* TiS2 (space group R-3m), Al on Ti's site: ML-DD-RSH-CAM (remark: further charges may be stable) (0/−) CTL above the VBM 0.00 eV
* tetragonal ordered MgTe₀.₂S₀.₈ (space group I-4m2), nitrogen dopant on a sulfur site: ML-r2SCAN+rVV10 with HSE06 band edges (remark: further charges may be stable) (0/−) CTL above the VBM 0.52 eV
* monoclinic Cs₂SiTe₃ (space group C2/m), nitrogen dopant on a tellurium site: ML-r2SCAN+rVV10 with HSE06 band edges (remark: further charges may be stable) (0/−) CTL above the VBM 0.79 eV
* trigonal SrCa₂Se₃ (space group P-3m1), antimony dopant on a selenium site: ML-r2SCAN+rVV10 with HSE06 band edges (remark: further charges may be stable) (0/−) CTL above the VBM 1.28 eV
* orthorhombic RhAsS (space group Pca2₁), sulfur on the arsenic site: ML-DFT-HSE06 (remark: further charges may be stable) (0/−) CTL above the VBM 1.60 eV
* cubic Ag₃Sn₂Si₃P₆ (space group I-43m), germanium dopant on a phosphorus site: ML-DFT-HSE06 (remark: further charges may be stable) (0/−) CTL above the VBM 0.03 eV
* tetragonal MgBeS₂ (space group P-4m2), lithium dopant on a magnesium site: ML-r2SCAN+rVV10 with HSE06 band edges (remark: further charges may be stable) (0/−) CTL above the VBM 1.09 eV
* rhombohedral BaC₂O₂F₂ (space group R3c), vacancy on the fluorine sublattice: ML-DFT-HSE06 (remark: further charges may be stable) (0/−) CTL above the VBM 5.35 eV